Estimates for ideal, clean interfaces

Cmce CoGe2(110) on F-43m CdSe(110)
functional: estimated r²SCAN+rVV10
remark: this method failed a lab check: work of separation
work of separation: 1.21 J m⁻²

Amm2 KNbO3(010) grown on I-42m Cu2WS4(001)
functional: estimated r²SCAN+rVV10
work of separation: 0.31 J m⁻²

Fd-3m YNi2(100) grown on Pm-3n Mo3Ge(111)
functional: estimated r²SCAN+rVV10
work of separation: 3.74 J m⁻²

P63/mmc Ti(0001) grown on I4/mmm Rb2HgO2(001)
functional: estimated r²SCAN+rVV10
remark: this method failed a lab check: work of separation
work of separation: 0.34 J m⁻²

P63/mmc Ti2InN(10-10) on P21/m Pt6Si5(001)
functional: estimated r²SCAN+rVV10
work of separation: 2.26 J m⁻²

C2/m TaAs2(20-1) grown on R-3m MgCN2(01-12)
functional: estimated r²SCAN+rVV10
remark: this method failed a lab check: work of separation
work of separation: 0.47 J m⁻²

Sr-ended SrVO3(001) (cubic perovskite structure) covered by Cd(0001)
functional: estimated r²SCAN+rVV10
remark: this method has passed no lab check, and failed one on pairs that react
work of separation: 0.69 J m⁻²

Pnma LaAsTe(001) grown on I-42d AgGaSe2(110)
functional: estimated r²SCAN+rVV10
work of separation: 0.64 J m⁻²

P63/mmc Re(0001) on Cmc21 Si2N2O(100)
functional: estimated r²SCAN+rVV10
remark: this method failed a lab check: work of separation
work of separation: 3.03 J m⁻²

F-43m TaRuSb(110) on Fm-3m NaBr(100)
functional: estimated r²SCAN+rVV10
work of separation: 0.54 J m⁻²

P63/mmc TaS2(0001) grown on R-3m Pt3Te4(0001)
functional: estimated r²SCAN+rVV10
work of separation: 0.43 J m⁻²

P-3m1 TiTe2(0001) grown on P63/mmc Mg(10-10)
functional: estimated r²SCAN+rVV10
work of separation: 0.83 J m⁻²